ML-r2SCAN+U predicts that Rb2Ba2NpO6 (P32, No. 145) (at 300 K) has a four-phonon share of heat-carrying phonon scattering in per cent of 9.6.
ML-r2SCAN predicts that K2Na14Ir3O14 (Immm, No. 71) (at 300 K) has a four-phonon share of heat-carrying phonon scattering in per cent of 13.6.
ML-r2SCAN predicts that SrLaZrN3 (P21/m) (at 300 K) has a four-phonon share of heat-carrying phonon scattering in per cent of 6.2.
ML-r2SCAN gives YScAl2O6 (Cm) (at 300 K) a four-phonon share of heat-carrying phonon scattering in per cent of 5.9.
ML-r2SCAN+rVV10 predicts that C16H6O10Ti2 (I4122, No. 98) (at 300 K) has a four-phonon share of heat-carrying phonon scattering in per cent of 31.9.
ML-r2SCAN gives Ba2SmRuO6 (P21) (at 300 K) a four-phonon share of heat-carrying phonon scattering in per cent of 15.6.
ML-r2SCAN+U predicts that CdV4O9 (P2/c, No. 13) (at 300 K) has a four-phonon share of heat-carrying phonon scattering in per cent of 8.6.
ML-r2SCAN+rVV10 gives CdBr2 (P-3m1) (at 300 K) a four-phonon share of heat-carrying phonon scattering in per cent of 11.0.
ML-r2SCAN+rVV10 gives GdBiI6 (C2) (at 300 K) a four-phonon share of heat-carrying phonon scattering in per cent of 17.5.
ML-r2SCAN gives FrGdO2 (Cmc21, No. 36) (at 300 K) a four-phonon share of heat-carrying phonon scattering in per cent of 14.9.
ML-r2SCAN gives KEuW2O8 (C2/c, No. 15) (at 300 K) a four-phonon share of heat-carrying phonon scattering in per cent of 7.1.
ML-r2SCAN+rVV10 predicts that MgBeTe2 (I-42d, No. 122) (at 300 K) has a four-phonon share of heat-carrying phonon scattering in per cent of 10.1.